# Approximate values from a learned model (not calculations)

Calculations on Pnma LaAsTe(101) on I-43m Ca4Al6O13(100) with ML-r²SCAN+rVV10 with HSE06 band edges yield a valence-band offset (film minus the substrate) of 3.70 eV.
With ML-r2SCAN meta-GGA, we obtain for K2SrPuO4 (P2/m) an electronic dielectric constant of 3.59.
With ML-HSE06 hybrid DFT, we obtain for Pd33Se4 (R3) a predicted energy band gap of 0.00 eV.
Calculations on the crystalline Pd/Al2O3 interface with ML-r2SCAN meta-GGA (remark: a learned potential made the glass) yield an unrelaxed work of separation of 0.98 J/m².
With ML-r²SCAN+rVV10, we obtain for the P_S + S_P antisite pair in vanadium phosphorus trisulfide (C2/m) (charge: 0) an E_f (close antisite pair) of 3.11 eV.
Calculations on a-Si20.3Ti9.6La5.7O56.7N7.7 with an ML model of a learned potential yield a dens. of 3.50 g/cm^3.
Calculations on amorphous As30Te70 with ML-r²SCAN+D3 (remark: a learned potential made the glass) yield a formation energy per atom of 0.12 eV per atom.
With ML-r2SCAN meta-GGA, we obtain for TaV2Ge2C2 (P-3m1) a shear modulus μ of 96 GPa.